These calculated values have been blurred a little, so none is exact.

Result for interstitial P diffusion in rutile O2Sn (P42/mnm, No. 136, +5 charge state) (remark: r2SCAN's barrier changed by +0.60 eV from the smaller supercell to the larger, so it may not be converged in the cell's size), approximate DFT-HSE06 level, migration barrier (along [0 0 1]): about 1.0 eV.
For the In–vacancy pair moving on the Y sublattice in rhombohedral FOY (R-3m, No. 166, -3 charge state), the migration barrier (within the (0 0 1) plane) expected from approximate DFT-r2SCAN is about 2.5 eV.
Estimated migration barrier (in all three dimensions) for the Si–vacancy pair moving on the Zr sublattice in rock-salt NZr (Fm-3m, No. 225) (remark: The lowest form has the vacancy as far from the guest as the definition allows, so they may repel, and be kept together only by the definition) (approximate DFT-r2SCAN): about 3.0 eV.
We consider interstitial Be diffusion in 3C-CSi (F-43m, No. 216, +2 charge state), for which the approximate DFT-HSE06 migration barrier (in all three dimensions) is 2.6 eV.
The table lists the approximate DFT-HSE06 migration barrier (within the (0 0 1) plane) for the O–vacancy pair moving on the Se sublattice in bulk 2H-Se2W (P63/mmc, No. 194, neutral) as about 3.80 eV.
The approximate DFT-HSE06 migration barrier (in all three dimensions) for the Be–vacancy pair moving on the In sublattice in bixbyite In2O3 (Ia-3, No. 206, -4 charge state) (remark: The guest and the vacancy have formal charges of one sign, so they may repel, and be kept together only by the definition) is 1.8 eV.
Approximate DFT-HSE06 puts the migration barrier (within the (0 0 1) plane) for interstitial Zn diffusion in hexagonal BN (P63/mmc, No. 194, neutral) at about 0.11 eV.
With approximate DFT-HSE06, the migration barrier (in all three dimensions) for interstitial Ag diffusion in zinc-blende CdTe (F-43m, No. 216, +1 charge state) is about 0.12 eV.
Going by approximate DFT-r2SCAN, the migration barrier (within the (0 0 1) plane) for interstitial Zr diffusion in wurtzite AlN (P63mc, No. 186, +2 charge state) should be about 2.24 eV.
Turning to interstitial Br diffusion in rhombohedral LiO3Ta (R3c, No. 161, -1 charge state) (remark: In r2SCAN another form that isn't compact lies up to 0.5 eV below the one that the barrier counts from; The lowest form's or the saddle's largest moves, in the smaller cell and then in HSE06, add up to over 0.8 Å, so HSE06's value is less sure), the approximate DFT-r2SCAN migration barrier (in all three dimensions) amounts to about 1.4 eV.
We consider the Mg–vacancy pair moving on the Ti sublattice in rock-salt CTi (Fm-3m, No. 225) (remark: The search reached its limit of time before it had tried every likely hop, so a lower path is likelier than usual; In r2SCAN the search met a form with two or more host atoms on other elements' sites, 3.7 eV under the path's top; The C atoms round a vacancy of Ti can bond to each other in many ways, of which a search meets only some), for which the approximate DFT-r2SCAN migration barrier (in all three dimensions) is about 6.3 eV.
For the migration barrier (along [0 1 0]) for interstitial Cl diffusion in β-Ga2O3 (C2/m, No. 12, -1 charge state), the approximate DFT-r2SCAN value is about 0.14 eV.
With the approximate DFT-r2SCAN functional, the migration barrier (in all three dimensions) for the Ga–vacancy pair moving on the Y sublattice in bixbyite O3Y2 (Ia-3, No. 206, -3 charge state) works out to 2.6 eV.
In the approximate DFT-HSE06 description of Cl migration by the interstitial mechanism in GaAs (F-43m, zinc-blende, charge -1), the migration barrier (in all three dimensions) is 1.13 eV.
With approximate DFT-r2SCAN, the migration barrier (within the (0 0 1) plane) for the Ge–vacancy pair moving on the Ta sublattice in WC-type NTa (P-6m2, No. 187) is about 2.80 eV.
This section concerns interstitial Hf diffusion in rutile GeO2 (P42/mnm, No. 136, +2 charge state) (remark: At the lowest form or the saddle a carrier is only weakly bound, and spreads over much of the supercell), whose migration barrier (within the (0 0 1) plane) in approximate DFT-HSE06 is about 3.45 eV.
